compound	space group	case	theory	result
W3Se4	R-3	(10-11) surface	an ML model of the study of adsorption in HSE06 (starting from r²SCAN's structures)	HSE06-calculated hydrogen adsorption energy ΔE_H 0.08 eV
Rh2SrSi	I4/mmm	(112) surface	an ML model of the study of adsorption in HSE06+D4 (starting from r²SCAN's structures)	sulfur adsorption energy E_ads at the HSE06-D4 level -2.39 eV
(101) Pr6Fe13Sb surface	I4/mcm	-	ML-r²SCAN	ΔE_ads(CO) at the r²SCAN level -2.51 eV
(101) Pt2ZnAg surface	I4/mmm	-	an ML model of the study of adsorption in HSE06 (starting from r²SCAN+rVV10's structures)	CO adsorption energy (HSE06) -1.80 eV
Lu2Ag2Sn	P4/mbm	(201) surface	an ML model of the study of adsorption in HSE06+D4 (starting from r²SCAN's structures)	nitrogen adsorption energy E_ads at the HSE06-D4 level -1.61 eV
(001) Gd3AsS3 surface	P2_1/m	-	an ML model of the study of adsorption in HSE06 (starting from r²SCAN's structures)	HSE06-calculated oxygen adsorption energy ΔE_O 0.76 eV
(0001) Ti3Cr8Al surface	R3m	-	ML-RPBE	RPBE ΔE_ads(*S) -3.26 eV
(31-1) MgZn3Ga surface	P2_1/m	-	an ML model of the study of adsorption in HSE06+D4 (starting from r²SCAN's structures)	chlorine adsorption energy E_ads at the HSE06-D4 level -1.48 eV
(001) Na2Ga2SiP4 surface	P-42_1m	-	an ML model of the study of adsorption in HSE06 (starting from r²SCAN+rVV10's structures)	HSE06-calculated oxygen adsorption energy ΔE_O 0.95 eV
(01-12) ordered Ga1.75Al0.25O3 surface	R-3	-	an ML model of the study of adsorption in HSE06 (starting from r²SCAN's structures)	HSE06-calculated hydrogen adsorption energy ΔE_H -0.12 eV
(01-12) CaRh surface	R-3m	-	an ML model of the study of adsorption in HSE06+D4 (starting from r²SCAN's structures)	oxygen adsorption energy E_ads at the HSE06-D4 level -1.56 eV
(116) InAl2As3 surface	I-4m2	-	an ML model of the study of adsorption in HSE06 (starting from r²SCAN's structures)	HSE06-calculated oxygen adsorption energy ΔE_O 0.28 eV